Estimated by a model fitted to DFT

| Crystal | Symmetry | System | Method | Result |
|---|---|---|---|---|
| Si | - | defect pair of a Zn substitutional and N at an interstitial site (Zn<sub>Si</sub>–N<sub>i</sub>) | estimated HSE06 hybrid DFT | pair binding energy (Zn<sub>Si</sub><sup>-</sup> + N<sub>i</sub><sup>0</sup> → (Zn<sub>Si</sub>-N<sub>i</sub>)<sup>-</sup>, positive if bound) 1.57 eV |
| 4H-SiC | P6<sub>3</sub>mc | defect pair of Bi on the Si site and O on the Si site (BiSi–OSi) | surrogate HSE06 hybrid DFT | pair binding energy (Bi<sub>Si</sub><sup>+</sup> + O<sub>Si</sub><sup>+</sup> → (Bi<sub>Si</sub>-O<sub>Si</sub>)<sup>2+</sup>, positive if bound) 0.2 eV |